Estimated by a model fitted to DFT

ML-estimated r2SCAN+rVV10 run on film of cubic ScSb (100) on rhombohedral Ni₃Se₂ (01-12) finished: W_sep = 0.66 J/m^2
ML-estimated r2SCAN+rVV10 run on film of hexagonal Zr (0001) on P-Ti₃AlC (100) finished: W_sep = 3.6 J/m^2